All values below are estimates from a machine-learned model of what the named method would give, not calculations or measurements. Some random noise has been added.

The short answer is that the ML-estimated hybrid DFT (HSE06) complex binding energy (energy cost of separating the pair) for neutral defects for a C interstitial next to substitutional Au in diamond cubic elemental silicon is about 0.80 eV.
The ML-estimated hybrid DFT (HSE06) result for the attachment energy (one extra neutral interstitial joining a neutral cluster, positive if bound) of an extra boron atom between lattice sites added to the Ga3V cluster in diamond cubic silicon (Fd-3m) is about 4.9 eV.
The ML-estimated hybrid DFT (HSE06) result for the binding energy (positive if they attract) (between neutral defects) of a complex of a B-on-Si substitution and an Al interstitial in zinc-blende SiGe (F-43m, #216, ordered alloy) is 1.6 eV.
Checked the ML-estimated hybrid DFT (HSE06) binding energy (positive if they attract) (between neutral defects) for a pair made of Mn at an interstitial site and Zr on the Ge site in zinc-blende Si₀.₅Ge₀.₅ (atomically ordered alloy) and got 1.2 eV.
In this work, the pairing energy for neutral pair from neutral constituents (positive if bound) for Si on Ge's site next to W on Ge's site in diamond-cubic Ge (Fd-3m) at the ML-estimated hybrid DFT (HSE06) level is about -0.1 eV.
The ML-estimated hybrid DFT (HSE06) result for the binding energy (positive if they attract) (between neutral defects) of substitutional sulfur next to vanadium in an interstitial position in diamond cubic Si (Fd-3m, No. 227) is 1.09 eV.
Estimated binding energy (neutral defects, positive if bound) for a pair made of a substitutional As dopant and a substitutional Y dopant in diamond cubic silicon (Fd-3m) (ML-estimated hybrid DFT (HSE06)): 1.8 eV.
Based on ML-estimated hybrid DFT (HSE06), the E_b for neutral defects (> 0 is attractive) for an Au–Cu defect pair (Au_Si–Cuᵢ) in zincblende Si₀.₅Ge₀.₅ (an ordered alloy) is estimated at 1.6 eV.
The complex binding energy for neutral defects (energy released on pairing) for the (Li_Si + O_i) complex in zincblende Si0.5Ge0.5 (ordered alloy), according to ML-estimated hybrid DFT (HSE06), is 1.6 eV.
